Approximate values: calculated results with some random noise added.

For the junction between β-AlₓIn₁₋ₓGaO₃ (x = 0.75) and β-Ga₂O₃, pseudomorphic on β-Al₀.₇₅Ga₁.₂₅O₃(010), the band offset CBM(β-Ga₂O₃) − CBM(β-Al₀.₇₅In₀.₂₅GaO₃) expected from approximate dielectric-dependent hybrid + SOC is -0.51 eV.
The predicted band offset CBM(β-Al₀.₂₅In₀.₅Ga₁.₂₅O₃) − CBM(β-Al₀.₇₅In₀.₅Ga₀.₇₅O₃) for β-Al0.75In0.5Ga0.75O3/β-Al0.25In0.5Ga1.25O3 on β-Al0.75In0.5Ga0.75O3(001), using approximate dielectric-dependent hybrid + SOC, is about -0.21 eV.
The entry for the junction between InAs₁₋ₓPₓ (x = 0.5625) and In₀.₉₃₇₅Al₀.₀₆₂₅As₀.₈₇₅P₀.₁₂₅, pseudomorphic on InAs(001) records the approximate HSE06 + SOC band offset CBM(In₀.₉₃₇₅Al₀.₀₆₂₅As₀.₈₇₅P₀.₁₂₅) − CBM(InAs₀.₄₃₇₅P₀.₅₆₂₅) as -0.15 eV.
Within the approximate HSE06 + SOC approximation, the band offset CBM(In₀.₁₂₅Ga₀.₈₇₅As) − CBM(In₀.₆₂₅Ga₀.₃₇₅P) for the junction between InₓGa₁₋ₓP (x = 0.625) and InₓGa₁₋ₓAs (x = 0.125), pseudomorphic on GaAs(001) takes the value -0.34 eV.
Our approximate HSE06 + SOC estimate of the band offset CBM(Al₀.₁₈₇₅Ga₀.₈₁₂₅As₀.₇₅Sb₀.₂₅) − CBM(Al₀.₉₃₇₅Ga₀.₀₆₂₅As₀.₈₇₅Sb₀.₁₂₅) for the junction between Al₀.₉₃₇₅Ga₀.₀₆₂₅As₀.₈₇₅Sb₀.₁₂₅ and Al₀.₁₈₇₅Ga₀.₈₁₂₅As₀.₇₅Sb₀.₂₅, pseudomorphic on GaAs(001) is about 0.37 eV.
Note that the approximate HSE06 + SOC band offset CBM(Si₀.₈₄₃₇₅Ge₀.₁₅₆₂₅) − CBM(Si) for Si/Si0.84375Ge0.15625 on Si(110) is about -0.1 eV.
The short answer is that the approximate HSE06 + SOC band offset CBM(InAs) − CBM(InAs₀.₆₂₅Sb₀.₃₇₅) for the junction between InAs₁₋ₓSbₓ (x = 0.375) and InAs, pseudomorphic on GaSb(001) (remark: a layer has next to no gap) is about -0.3 eV.
Question: For the junction between AlₓGa₁₋ₓN (x = 0.125) and AlₓGa₁₋ₓN (x = 0.875), pseudomorphic on AlN(0001), what is the band offset CBM(Al₀.₈₇₅Ga₀.₁₂₅N) − CBM(Al₀.₁₂₅Ga₀.₈₇₅N) in approximate HSE06 + SOC? Answer: about 1.15 eV.
In approximate HSE06 + SOC, the band offset CBM(In₀.₂₅Al₀.₆₂₅Ga₀.₁₂₅As) − CBM(Al₀.₈₇₅Ga₀.₁₂₅As₀.₃₁₂₅Sb₀.₆₈₇₅) associated with Al0.875Ga0.125As0.3125Sb0.6875/In0.25Al0.625Ga0.125As on InP(110) is about -0.27 eV.
What does approximate HSE06 + SOC give for the band offset CBM(Al₀.₂₅Ga₀.₇₅As) − CBM(In₀.₄₃₇₅Al₀.₅₆₂₅P) of the junction between InₓAl₁₋ₓP (x = 0.4375) and AlₓGa₁₋ₓAs (x = 0.25), pseudomorphic on GaAs(110)? 0.01 eV.
With exchange and correlation described by approximate HSE06 + SOC, the band offset CBM(Al₀.₇₅Ga₀.₂₅Sb) − CBM(Al₀.₀₆₂₅Ga₀.₉₃₇₅Sb) for Al0.0625Ga0.9375Sb/Al0.75Ga0.25Sb on Al0.6875Ga0.3125Sb(001) is 0.5 eV.
The band offset CBM(GaAs) − CBM(Al₀.₈₇₅Ga₀.₁₂₅As₀.₈₇₅P₀.₁₂₅) that approximate HSE06 + SOC assigns to the junction between Al₀.₈₇₅Ga₀.₁₂₅As₀.₈₇₅P₀.₁₂₅ and GaAs, pseudomorphic on GaAs(001) is about -0.1 eV.
As for GaAs/Al0.5Ga0.5As0.875P0.125 on GaAs(001), the band offset CBM(Al₀.₅Ga₀.₅As₀.₈₇₅P₀.₁₂₅) − CBM(GaAs) with approximate HSE06 + SOC comes out at about 0.32 eV.
The band offset CBM(InAs₀.₁₈₇₅P₀.₈₁₂₅) − CBM(GaP₀.₅Sb₀.₅) obtained with approximate HSE06 + SOC for the junction between GaP₁₋ₓSbₓ (x = 0.5) and InAs₁₋ₓPₓ (x = 0.8125), pseudomorphic on InP(110) is -0.3 eV.
